{"compound": "Al3 B8 Ga1 Ir8", "space_group": "Pmmm", "method": "ML-r2SCAN", "resistivity ρ at 300 K [μΩ·cm]": 30.7}
{"compound": "P6/mmm ScB2(0001) on Fm-3m NaF(100)", "method": "ML-r²SCAN+rVV10", "remark": "this method failed a lab check", "work of separation [J m-2]": 0.52}
{"compound": "Sc4AlGe2Ir4W", "space_group": "C2/m", "system": "(20-1) surface", "method": "ML-r2SCAN", "DFT-r2SCAN adsorption energy of atomic fluorine [eV]": -2.43}
{"compound": "Ga5 In4 Sn2", "space_group": "P2/m", "system": "(0 0 1) slab", "method": "ML-r2SCAN", "electron work function [eV]": 4.15}
{"compound": "Al2 N3 Y1", "space_group": "Fddd", "system": "v_N defect", "method": "ML-r²SCAN with HSE06 band edges", "remark": "further charges may be stable", "acceptor ionization energy (−/0) [eV]": 3.02}
{"compound": "BaFeIO6", "space_group": "P312", "method": "ML-r²SCAN+U", "effective mass of a hole (m*h) [m₀]": 13.6}
{"compound": "B24 C9 Sr1", "space_group": "I4/mcm", "method": "ML-r2SCAN", "remark": "without LO-TO splitting", "highest Γ-point phonon frequency [cm⁻¹]": 1378}
{"compound": "O4 Pr1 Ta1", "space_group": "I4_1/amd", "method": "ML-r2SCAN", "electronic part of the relative permittivity (εel)": 3.63}
{"compound": "Cu(001) on LaOCl(001) (matlockite structure)", "method": "ML-r²SCAN+rVV10", "remark": "this method failed a lab check", "work of separation [J m-2]": 0.49}
{"compound": "amorphous Zr0.9Nb0.1O1.25N0.53 on GaN", "method": "ML-r²SCAN with hybrid band edges", "remark": "a learned potential made the glass; this method failed a lab check", "conduction-edge offset (Zr0.9Nb0.1O1.25N0.53 relative to GaN) [eV]": 0.46}
{"compound": "VNi2Ga/Ge(001) Schottky contact", "method": "ML-r2SCAN", "interfacial energy [J m-2]": 0.63}
{"compound": "Ge12 P3 Rh1 Si16", "space_group": "P1", "method": "ML-HSE06", "estimated energy band gap [eV]": 0.53}
{"compound": "D0a Cu3Al(100) contact to α-B6O(10-11)", "method": "ML-r²SCAN+rVV10 with HSE06 band edges", "remark": "this method failed a lab check", "Schottky barrier height for electrons [eV]": 1.38}
{"compound": "Ir1 Ti2 V1", "space_group": "Ama2", "method": "ML-r2SCAN", "modulus of elasticity in shear [GPa]": 72}
{"compound": "PtBi/Si(111) Schottky contact", "method": "ML-r²SCAN with HSE06 band edges", "remark": "this method failed a lab check", "Schottky barrier height for electrons [eV]": 0.70}
{"compound": "As2 Na1 O7 Sc1", "space_group": "C2", "system": "Ni_Na defect, under the most favorable growth conditions for the defect", "method": "ML-r²SCAN with HSE06 band edges", "remark": "further charges may be stable", "E_form (EF at midgap) [eV]": 0.82}